Neither calculated nor measured, every value below is a machine-learned model's estimate of what the named method would find. Some random noise has been added.

We report the surrogate HSE06 pairwise binding energy for Ca on the Ti sublattice next to the Sb_O substitutional defect in SrTiO3 (remark: all defects neutral) as 1.74 eV.
The surrogate HSE06 value of the binding energy (cost of moving the two defects far apart, all species neutral) for the first-neighbour pair formed by the B interstitial and substitutional Si on the O site in monoclinic ZrO2 is 1.8 eV.
For the association energy (energy released on pairing, with all species neutral) of Pt substituting for Mo in the first coordination shell of a single B adatom in monolayer MoS2, surrogate HSE06 yields 3.8 eV.
Within the surrogate HSE06 approximation, the defect-defect binding energy for a single Sc atom replacing Ti next to the Pd interstitial in rutile TiO2 (remark: all defects neutral) takes the value about 3.3 eV.
Here the pair dissociation energy (energy needed to split the neutral pair into isolated neutral defects) for interstitial Au directly beside a single Pd atom replacing W in WS2 (P63/mmc) is given by surrogate HSE06 as 1.35 eV.
The surrogate HSE06 prediction for the binding energy (energy released when two neutral defects form a neutral pair) of the In-on-Te substitution as a nearest neighbour of a single Ni adatom in monolayer MoTe2 is 1.14 eV.
If you need the neutral-pair binding energy (positive when the pair is more stable than its separate neutral parts) for the nearest-neighbour pair of the Nb adatom and an extra Sc atom on the monolayer in monolayer WSe2, surrogate HSE06 gives 3.8 eV.
The value we adopt for the surrogate HSE06 binding energy (separated minus paired, all defects neutral) of Ca at a site normally held by Zn and Cd at a site normally held by Zn side by side in wurtzite ZnO is about 0.6 eV.
According to surrogate HSE06, the binding energy for a defect pair in InGaAs2 (P-4m2) with Ru at a site normally held by In next to the C_i defect (remark: all defects neutral) equals 1.82 eV.
The value we adopt for the surrogate HSE06 pairwise binding energy of the nearest-neighbour configuration of an empty O lattice site and a single Nb atom replacing La in hexagonal La2O3 (remark: all defects neutral) is about 0.11 eV.
Q: What is the surrogate HSE06 neutral-state binding energy for the first-neighbour pair formed by the Sn vacancy and one Ge atom in place of a host Sn atom in SnO? A: 0.12 eV.
The surrogate HSE06 value of the neutral binding energy (referenced to the two isolated neutral defects, positive if pairing is favoured) for AlN (P63mc) with one C atom in place of a host N atom sitting right next to a single Au atom replacing Al is 2.2 eV.
The surrogate HSE06 value of the pair binding energy (neutral charge states, negative if unbound) for the Si vacancy in the first coordination shell of one Ni atom in place of a host Hf atom in hafnon, HfSiO4 is about 0.5 eV.
